ML-r2SCAN meta-GGA gives I solute in Al at 550 K a ΔG_seg (bulk → GB) of -1.79 eV.

ML-r2SCAN meta-GGA gives Sc solute in Cu at 650 K a ΔG_seg (bulk → GB) of -0.81 eV.

ML-r2SCAN meta-GGA gives Y in Ti at 600 K a ΔG_seg (bulk → GB) of -0.26 eV.

ML-r2SCAN meta-GGA predicts that Tc solute in Ir at 500 K has a ΔG_seg (bulk → GB) of -0.07 eV.